Calculated results with some random noise added

{"compound": "cubic In2O3", "space_group": "Ia-3", "system": "migration of the N interstitial, bixbyite, triply positive", "method": "approximate DFT (r2SCAN)", "E_m (3D) [eV]": 1.09}
{"compound": "GeO2", "space_group": "P42/mnm", "system": "W migration by the interstitial mechanism, rutile, charge +3, unpaired electrons: 1", "method": "approximate DFT (r2SCAN)", "migration energy along [0 0 1] [eV]": 2.34}
{"compound": "rhombohedral AlLaO3", "space_group": "R-3c", "system": "migration of the Pt interstitial, rhombohedral, net charge 0", "method": "approximate DFT (r2SCAN)", "E_m (3D) [eV]": 0.71}
{"compound": "cubic O3Y2", "space_group": "Ia-3", "system": "migration of the Ga interstitial, bixbyite, singly positive", "method": "approximate DFT (r2SCAN)", "E_m (3D) [eV]": 0.64}